Estimated by a model fitted to DFT

According to ML-estimated HSE06 hybrid DFT, a Mg–Nb defect pair (Mg_Zr–Nb_Zr) in m-zirconium(IV) oxide (remark: shallow levels aren't counted) has a (+2/+1) charge transition level above the VBM of 0.51 eV. According to estimated HSE06 hybrid DFT, a N–Na defect pair (N_i–Na_i) in gallium mononitride (GaN) (remark: shallow levels aren't counted) has a (+2/+1) charge transition level above the VBM of 1.18 eV. At the surrogate HSE06 hybrid DFT level, a N–Se defect pair (N_O–Se_O) in magnesium monoxide (MgO) shows a pairing energy ((N_O–Se_O)•• formed from N_O• + Se_O•, positive means attraction) of 1.35 eV. At the ML-estimated HSE06 hybrid DFT level, a Ga–Li defect pair (Ga_Al–Li_i) in aluminium nitride (AlN) (remark: shallow levels aren't counted) shows a (+1/-1) charge transition level below the CBM of 0.33 eV. According to surrogate HSE06 hybrid DFT, a Sn–Sn defect pair (Sn_Al–Sn_Al) in α-aluminum(III) oxide has a pairing energy ((Sn_Al–Sn_Al)′′ formed from Sn_Al′ + Sn_Al′, positive means attraction) of 0.12 eV. According to estimated HSE06 hybrid DFT, Cu on Zn's site next to interstitial vanadium (V, which isn't a vacancy) in wurtzite ZnO (P63mc) has a pairing energy (EF at midgap, positive means attraction) of 0.88 eV. According to ML-HSE06 hybrid DFT, a Ba–Cd defect pair (Ba_Ga–Cd_Ga) in gallium monophosphide (GaP) (remark: shallow levels aren't counted) has a (+1/0) charge transition level below the CBM of 2.18 eV. At the ML-HSE06 hybrid DFT level, a Br–N defect pair (Br_C–N_i) in 4H-carborundum (remark: shallow levels aren't counted) shows a (0/-1) charge transition level above the VBM of 3.08 eV. At the ML-HSE06 hybrid DFT level, a Sc–Li defect pair (Sc_Hf–Li_i) in hafnium zirconate (HfZrO4) (Pc) (alloy in an ordered configuration) (remark: shallow levels aren't counted) shows a (0/-2) charge transition level above the VBM of 5.44 eV. At the surrogate HSE06 hybrid DFT level, a Sc–O defect pair (Sc_Ga–O_i) in beta-gallium sesquioxide shows a pairing energy (neutral pair from neutral constituents, positive means attraction) of 0.37 eV. According to ML-HSE06 hybrid DFT, Al on Ti's site next to As on Ti's site in anatase TiO2 (I41/amd) has a pairing energy ((Al_Ti–As_Ti)′′ formed from Al_Ti′ + As_Ti′, positive means attraction) of 0.1 eV. According to ML-HSE06 hybrid DFT, a Be–Ca defect pair (Be_Zr–Ca_Zr) in zirconium(IV) silicate (ZrSiO4) (I4_1/amd) has a pairing energy (EF at midgap, positive means attraction) of -0.92 eV. At the surrogate HSE06 hybrid DFT level, Mg on Si's site next to Sb on Si's site in diamond cubic Si (Fd-3m) (remark: shallow levels aren't counted) shows a (+1/0) charge transition level above the VBM of 0.17 eV. According to ML-estimated HSE06 hybrid DFT, a C–vacancy defect pair (C_O–V_Hf) in hafnium(IV) silicate (HfSiO4) (I4_1/amd) has a pairing energy (EF at the VBM, positive means attraction) of 2.02 eV. According to ML-predicted HSE06 hybrid DFT, a Sn–Sn defect pair (Sn_Si–Sn_Si) in low quartz (silicon(IV) oxide) has a pairing energy ((Sn_Si–Sn_Si)′ formed from Sn_Si′ + Sn_Si×, positive means attraction) of 0.13 eV. At the ML-estimated HSE06 hybrid DFT level, a C–I defect pair (C_O–I_O) in polar orthorhombic hafnium(IV) oxide (Pca2_1) (remark: shallow levels aren't counted) shows a (+5/+3) charge transition level above the VBM of 2.55 eV. At the ML-estimated HSE06 hybrid DFT level, a N–F defect pair (N_C–F_i) in carbon (C) (Fd-3m) (remark: shallow levels aren't counted) shows a (-1/-2) charge transition level below the CBM of 0.09 eV. At the ML-HSE06 hybrid DFT level, a Li–Cu defect pair (Li_Mo–Cu_i) in 2H-moly disulfide shows a pairing energy (neutral pair from neutral constituents, positive means attraction) of 2.18 eV. At the estimated HSE06 hybrid DFT level, Sb migration by the interstitial mechanism in Cu2O (Pn-3m) (cuprite, charge +5) shows a migration barrier of 1.59 eV. At the ML-r2SCAN meta-GGA level, interstitial Sn diffusion in zinc monoselenide (ZnSe) (q=+4) shows a migration barrier of 1.53 eV. At the ML-HSE06 hybrid DFT level, a Nb–Ta defect pair (Nb_Zn–Ta_Ga) in indium gallium zinc oxide (InGaZnO4) (P2/m) (alloy in an ordered configuration) shows a pairing energy ((Nb_Zn–Ta_Ga)•••• formed from Nb_Zn•• + Ta_Ga••, positive means attraction) of -1.01 eV. At the ML-predicted r2SCAN meta-GGA level, interstitial Ru diffusion in aluminium arsenide (AlAs) (q=+2) shows a migration barrier of 1.52 eV. According to ML-predicted HSE06 hybrid DFT, a B–Si defect pair (B_Ga–Si_In) in CuAu-I ordered GaInAs2 (alloy in an ordered configuration) has a pairing energy (EF at the VBM, positive means attraction) of -0.13 eV. According to ML-predicted HSE06 hybrid DFT, a N–Na defect pair (N_O–Na_i) in α-beryllium monoxide (remark: shallow levels aren't counted) has a (0/-2) charge transition level above the VBM of 9.12 eV. At the ML-estimated HSE06 hybrid DFT level, a C–In defect pair (C_Si–In_Si) in beta-trisilicon tetranitride shows a pairing energy ((C_Si–In_Si)′′′ formed from C_Si′′ + In_Si′, positive means attraction) of -0.3 eV. At the surrogate HSE06 hybrid DFT level, a Cd–Co defect pair (Cd_In–Co_i) in indium monophosphide (InP) shows a pairing energy ((Cd_In–Co_i)× formed from Cd_In′ + Co_i•, positive means attraction) of 0.49 eV. At the ML-HSE06 hybrid DFT level, Na on Ge's site next to interstitial Be in alpha-quartz GeO2 (P3121) shows a pairing energy ((Na_Ge–Be_i)× formed from Na_Ge′′ + Be_i••, positive means attraction) of 3.93 eV. According to ML-estimated HSE06 hybrid DFT, interstitial Br diffusion in zinc blende boron monoarsenide (F-43m) (q=-1) has a migration barrier of 1.57 eV. According to ML-estimated r2SCAN meta-GGA, interstitial Te diffusion in garnet Y3Al5O12 (Ia-3d) (q=+2) has a migration barrier of 1.12 eV. According to estimated r2SCAN meta-GGA, interstitial B diffusion in ordered zinc blende SiGe (F-43m) (q=+3) has a migration barrier of 0.61 eV. At the ML-predicted r2SCAN meta-GGA level, Zr migration by the vacancy mechanism in ZnTe (F-43m) (zinc-blende, on Zn's site, paired with a vacancy of Zn, charge -2) shows a migration barrier of 1.53 eV. According to ML-estimated HSE06 hybrid DFT, a C–O defect pair (C_Ge–O_Ge) in germanium (Ge) has a pairing energy ((C_Ge–O_Ge)′ formed from C_Ge× + O_Ge′, positive means attraction) of 0.86 eV.